Surrogate-model predictions

{"formula": "zinc-blende Si0.5Ge0.5", "sg": "F-43m, #216", "case": "Co_Si-F_i complex, ordered alloy structure", "xc": "estimated HSE06", "remark": "shallow levels aren't counted", "transition level below conduction band (0/-1) [eV]": 0.45}
{"formula": "monoclinic zirconium dioxide", "case": "Sc_Zr-V_Zr complex", "xc": "ML-estimated HSE06", "remark": "shallow levels aren't counted", "transition level below conduction band (-2/-3) [eV]": 3.05}
{"formula": "β-Si3N4", "sg": "P63/m", "case": "B on Si's site next to interstitial Be", "xc": "ML-predicted HSE06", "remark": "shallow levels aren't counted", "transition level below conduction band (+1/-1) [eV]": 1.55}
{"formula": "HfO2", "sg": "Pca21", "case": "Mn on Hf's site next to Sr on Hf's site", "xc": "estimated HSE06", "remark": "shallow levels aren't counted", "transition level below conduction band (+1/0) [eV]": 5.07}
{"formula": "cubic scandia", "sg": "Ia-3, #206", "case": "Al_Sc-Sr_Sc complex", "xc": "ML-predicted HSE06", "remark": "shallow levels aren't counted", "transition level below conduction band (+1/0) [eV]": 4.91}
{"formula": "InGaZnO4", "sg": "P2/m", "case": "Mg on Ga's site next to Si on In's site, an ordered alloy", "xc": "ML-estimated HSE06", "remark": "shallow levels aren't counted", "transition level below conduction band (+1/0) [eV]": 2.68}
{"formula": "diamond-cubic Ge", "sg": "Fd-3m", "case": "Zn on Ge's site next to interstitial Ni", "xc": "ML-HSE06", "remark": "shallow levels aren't counted", "transition level below conduction band (0/-1) [eV]": 0.71}
{"formula": "zinc-blende aluminum arsenide", "case": "Sn_Al-Cr_i complex", "xc": "surrogate HSE06", "remark": "shallow levels aren't counted", "transition level below conduction band (+2/+1) [eV]": 1.15}